Approximate values from a learned model for known or invented materials

[ML-r²SCAN] tetragonal MoPd15Pb4 intermetallic [P4/mmm, #123], (111) surface plane: surface energy = 1.37 J/m2
[ML-HSE06] orthorhombic calcium iron oxide CaFe2O5 [Pmmn, #59]: estimated band gap = 1.58 eV
[ML-HSE06] tetragonal CaFe3Co2Si3NiRu2 [I-4m2, #119]: estimated band gap = 0.00 eV
[an ML model of a dielectric-dependent hybrid+SOC] Sr0.5Pb0.5TiO3/Sr0.5Ca0.5ZrO3 interface on a (001) KTaO3 substrate (remark: this method failed a lab check): electron barrier from the first layer into the second = 1.91 eV
[ML-HSE06] triclinic NaPr2MnTi2O9(201) [P1, #1], from the bulk band edges (remark: 4f levels left out): ionization potential = 6.13 eV
[ML-HSE06+SOC] AlP/AlAs0.5625P0.4375 on Al0.125Ga0.875P(001) (remark: this method failed a lab check): electron barrier from the first layer into the second = 0.06 eV
[ML-r2SCAN+rVV10] tetragonal potassium iron germanide K2Fe3Ge4 [I4/mmm, #139]: shear modulus = 19.6 GPa
[ML-r²SCAN] trigonal silver yttrium vanadium oxide Ag3YV2O8(0001) [P-3m1, #164]: ionization potential = 6.37 eV
[ML-r2SCAN+rVV10 with HSE06 band edges] monoclinic SbAs3Se6 [P21/m, #11], O on the As site (remark: further charges may be stable): transition level above valence band (0/-1) = 0.15 eV
[ML-r2SCAN+rVV10] Ta4BeAl [I422], (100) surface: surface energy = 3.08 J/m2
[ML-r²SCAN] SiO2 with a crystalline NbRu metal gate (remark: a learned potential made the glass): unrelaxed work of separation = 2.13 J/m²
[ML-r2SCAN+rVV10 with HSE06 band edges] In(101) on CuAlO2(01−12): electron barrier = 1.35 eV
[ML-r2SCAN+rVV10] cubic InSb(111)A with a cubic Mo(110) overlayer (remark: this method failed a lab check): work of separation = 2.48 J/m²
[ML-r²SCAN] cubic Na8GeAs4 [Fd-3m, #227]: formation energy = -0.52 eV/atom
[ML-r2SCAN+rVV10] rhombohedral AgZn2BS4 [R3, #146], temperature: 300: mean lattice thermal conductivity with one isotope of each element at 300 K by the Boltzmann equation in r2SCAN = 2.39 W/(m K)
[ML-r2SCAN with HSE06's shift] GeSeS glass (atomic ratio Ge:Se:S = 43:41:16) (remark: a learned potential made the glass; this method failed a lab check): estimated Tauc gap = 1.26 eV
[ML-RPBE] orthorhombic Ca2Ti9In4FeN8(012) [Pmmm, #47]: adsorption energy of N by RPBE = -1.03 eV
[an ML model of a dielectric-dependent hybrid+SOC] Ba0.5Sr0.5TiO3/PbTiO3 interface on a (001) SrTiO3 substrate (remark: this method failed a lab check): electron barrier from the first layer into the second = -0.01 eV
[ML-r2SCAN+rVV10] P63/mmc Zn(0001) on R-3m Cs2O(0001) (remark: this method failed a lab check): work of separation = 0.43 J/m²
[ML-HSE06] monoclinic BePO2N [Cm, #8]: estimated band gap = 7.44 eV
[ML-r²SCAN] AlNbRe [Cmcm]: estimated band gap = 0.00 eV
[ML-r2SCAN+rVV10] monolayer PtS2 on Mg(0001): unrelaxed work of separation = 2.00 J/m²
[ML-r2SCAN+rVV10] amorphous Se75La19Ge6 oxide (remark: a learned potential made the glass): density = 4.52 g/cm³
[ML-r2SCAN+rVV10] tetragonal ZrO2(001) with a hexagonal Sm(0001) overlayer (remark: this method failed a lab check): work of separation = 2.26 J/m²